Machine-learning estimates, not calculations

- F-43m AlAs(110) on Fm-3m RbF(100): ML-r2SCAN+rVV10 work of separation 0.2 J/m²
- Pm-3m ThRh3(100)/Fddd TiSi2(001): ML-r2SCAN+rVV10 work of separation 5.3 J/m²
- Zn(0001) coating on ZrC(001): ML-r2SCAN+rVV10 (remark: this method has passed no lab check, and failed one on pairs that react) work of separation 1.8 J/m²
- Fd-3m MgIn2S4(100)/Fm-3m MnSe(100): ML-r2SCAN+rVV10 work of separation 0.7 J/m²
- Pm-3m YPt3(100) on I-42m Cu2CdGeSe4(001): ML-r2SCAN+rVV10 (remark: this method failed a lab check: work of separation) work of separation 1.8 J/m²
- Pm-3m YZn(111)/Fm-3m YN(100): ML-r2SCAN+rVV10 (remark: this method failed a lab check: work of separation) work of separation 1.7 J/m²
- Pm-3m SrTiO3(100)/P-31m BaSb2O6(10-12): ML-r2SCAN+rVV10 work of separation 1.4 J/m²
- Pmmn Ag3Sn(001)/Pnma BaCu2S2(001): ML-r2SCAN+rVV10 (remark: this method failed a lab check: work of separation) work of separation 1.2 J/m²
- Im-3m V(110) on Fm-3m HfN(100): ML-r2SCAN+rVV10 work of separation 3.4 J/m²
- R3m NiS(02-21)/I-42d CuAlTe2(103): ML-r2SCAN+rVV10 (remark: this method failed a lab check: work of separation) work of separation 1.1 J/m²
- F-43m CdTe(110)/Pa-3 MgSe2(110): ML-r2SCAN+rVV10 work of separation 0.8 J/m²
- P-6m2 NbN(10-11)/C2/m Ni3Sn4(20-1): ML-r2SCAN+rVV10 work of separation 2.9 J/m²
- TiAl(101) coating on baddeleyite-structured ZrO2(001): ML-r2SCAN+rVV10 (remark: this method failed a lab check: a work of adhesion's change between two substrates) work of separation 2.2 J/m²
- P-31m Ta2N(0001)/Pnnm PtGe2(101): ML-r2SCAN+rVV10 work of separation 4 J/m²
- Sc(0001) on HfSi2(101) (C49 structure): ML-r2SCAN+rVV10 (remark: this method has passed no lab check, and failed one on pairs that react) work of separation 3.2 J/m²
- P-6m2 LiPd(0001) on Cmc21 Y3GaO6(110): ML-r2SCAN+rVV10 (remark: this method failed a lab check: work of separation) work of separation 1.3 J/m²